Surrogate-model predictions

Task: estimate the ML-estimated r²SCAN+rVV10 result for CsCl-type SmRh (110)/orthorhombic Sr2SnS4 (100) (remark: this method failed a lab check: work of separation).
Answer: interfacial work of separation 1.4 J/m2

Q: What does ML-estimated r²SCAN+rVV10 give for orthorhombic Cu2SnTe3 (121)/zinc-blende ZnTe (110) (remark: this method failed a lab check: work of separation)?
A: The interfacial work of separation is 0.43 J/m2.

Q: What does ML-estimated r²SCAN+rVV10 give for cubic Fe (110)/rhombohedral NaNO3 (10-11) (remark: this method failed a lab check: work of separation)?
A: The interfacial work of separation is 0.5 J/m2.

Task: estimate the ML-estimated r²SCAN+rVV10 result for Pnma PtGe(001) on P4/nmm SmSF(001) (remark: this method failed a lab check: work of separation).
Answer: interfacial work of separation 0.89 J/m2

Task: estimate the ML-estimated r²SCAN+rVV10 result for bcc W (100)/hexagonal FeSn (10-10).
Answer: interfacial work of separation 3.43 J/m2

Q: What does ML-estimated r²SCAN+rVV10 give for I41/amd Sn(100) on P-43m Cu3TaSe4(110) (remark: this method failed a lab check: work of separation)?
A: The interfacial work of separation is 0.67 J/m2.

Task: estimate the ML-estimated r²SCAN+rVV10 result for C2/m In2Ge2O7(110) on P-3m1 Pr2O2S(01-11).
Answer: interfacial work of separation 1.2 J/m2

Q: What does ML-estimated r²SCAN+rVV10 give for α-Ti3AlC2 (0001)/hexagonal BaAgP (0001) (remark: this method failed a lab check: work of separation)?
A: The interfacial work of separation is 0.85 J/m2.

Q: What does ML-estimated r²SCAN+rVV10 give for P-1 In4Sn3O12(001) on I4122 CdAs2(100)?
A: The interfacial work of separation is 1.09 J/m2.

Q: What does ML-estimated r²SCAN+rVV10 give for a Pt (111) coating on Nb2C (01−11) (anti-CdI2 structure) (remark: this method has passed no lab check, and failed one on pairs that react)?
A: The interfacial work of separation is 4.58 J/m2.

Q: What does ML-estimated r²SCAN+rVV10 give for orthorhombic AlInN2 (110) [wurtzite (10-10)]/tetragonal NiF2 (101)?
A: The interfacial work of separation is 1.04 J/m2.

Q: What does ML-estimated r²SCAN+rVV10 give for orthorhombic CaH2 (001)/cuprite Cu2O (111)?
A: The interfacial work of separation is 1.34 J/m2.

Task: estimate the ML-estimated r²SCAN+rVV10 result for rhombohedral MnTiO3 (01-12)/wurtzite-derived Zn2PN3 (100).
Answer: interfacial work of separation 2.19 J/m2

Q: What does ML-estimated r²SCAN+rVV10 give for tetragonal ZrO2 (100)/orthorhombic MoO3 (100)?
A: The interfacial work of separation is 0.63 J/m2.

Task: estimate the ML-estimated r²SCAN+rVV10 result for L12 NbRh3 (110)/cubic Yb (100).
Answer: interfacial work of separation 3.52 J/m2

Task: estimate the ML-estimated r²SCAN+rVV10 result for hexagonal Ni3N (10-11)/pyrite-type PdAs2 (110).
Answer: interfacial work of separation 3.04 J/m2